Note: every value here is a machine-learned estimate of the named method's result; none was calculated or measured. Some random noise has been added.

Surrogate HSE06 hybrid DFT E_bind (positive = bound) for neutral pair from neutral constituents for W(Ti)-V(O) in anatase TiO2 (I4_1/amd, No. 141): 0.5 eV.
The surrogate r2SCAN meta-GGA data give the segregation energy (negative when the best interface site is more stable than a site inside the semiconductor) for Ge on the Si sublattice at the buried interface of RhSn2-covered Si (001) (remark: an idealized interface) as 0.04 eV.
The entry for the Cu adatom immediately neighbouring the Bi-on-Mo substitution in 1L MoS2 records the surrogate HSE06 hybrid DFT defect binding energy (pair and separate parts all uncharged, positive means bound) as about 2.23 eV.
If you need the segregation energy (final minus initial energy as the dopant leaves the semiconductor interior for the best interface site) for the WNi4/Si (001) interface with a substitutional Bi atom (remark: an idealized interface), surrogate r2SCAN meta-GGA gives -0.7 eV.
Entry for a complex of Ag at an interstitial site and Zn incorporated on the Sn sublattice in cassiterite (SnO₂): surrogate HSE06 hybrid DFT binding energy Eb for neutral pair from neutral constituents (positive if bound) = 3.8 eV.
According to surrogate HSE06 hybrid DFT, the attachment energy (one extra neutral interstitial joining a neutral cluster, positive if bound) for the Au interstitial trapped by a vacant site bordered by two Bi in substitutional positions in diamond-cubic Ge (Fd-3m) equals 2.8 eV.
For Cu (111) on B-ended NbB2 (0001) (aluminium diboride structure) with 10.7 H atoms per square nanometre trapped beneath the film (remark: not checked against measurements), we find the surrogate r2SCAN meta-GGA separation energy per unit area (after relaxation, impurity kept on the side that minimizes the energy) to be 0.83 J m-2.
Surrogate r2SCAN+rVV10 | Ir (001) on TiN (001) (rock salt structure) with 3.7 H atoms per square nanometre between them (remark: this method has passed no lab check, and failed one on pairs that react) | work of separation after relaxation | 3.0 J m-2
According to surrogate HSE06 hybrid DFT, the binding energy (neutral pair from neutral constituents, isolated defects minus complex) for a substitutional cobalt impurity at the germanium site adjacent to a boron interstitial in zincblende Si₀.₅Ge₀.₅ (F4̄3m, No. 216, an ordered alloy) equals about 3.00 eV.
For reference, the surrogate HSE06 hybrid DFT binding energy (neutral pair relative to its separate neutral parts, positive if bound) for the first-neighbour pair formed by the Ta adatom and the O-on-Mo substitution in 1L MoTe2 is 3.39 eV.
In the case of Sn (100) deposited over F at an areal density of 2.2 nm^-2 on ZnWO4 (010) (wolframite structure) (remark: this method failed a lab check: a work of adhesion's change between two substrates), the work of separation (relaxed, with the impurity staying on whichever surface gives the lower energy) from surrogate r2SCAN+rVV10 is 0.6 J m-2.
The surrogate r2SCAN meta-GGA number for the best-site segregation energy of Mg on a host lattice site at the interface of ScB12 on Si (001) (remark: an idealized interface) is -2.89 eV.
With surrogate r2SCAN meta-GGA, the bulk-to-interface segregation energy for Te substituting for Si at the junction of Hf2Ga3 (relaxed from COD 1522706) and Si (110) (remark: an idealized interface) is -2.7 eV.
Property: work of separation (relaxed, with the impurity staying on whichever surface gives the lower energy); system: an interface holding O at a dose of 4.1e14 cm^-2 between Rh (111) and KBr (001) (rock salt structure) (remark: not checked against measurements); surrogate r2SCAN meta-GGA value: 0.1 J m-2.
For the Ta (110)/NaCl (001) (rock salt structure) stack with 11.0 atoms of F per square nanometre between the layers (remark: this method failed a lab check: a work of adhesion's change between two substrates), we find the surrogate r2SCAN+rVV10 relaxed separation energy per unit area to be 0.34 J m-2.
The value we adopt for the surrogate HSE06 hybrid DFT association energy (isolated defects minus complex) for neutral pair from neutral constituents of a hydrogen–gold defect pair (H_Te–Au_i) in zinc blende CdTe is 1.4 eV.
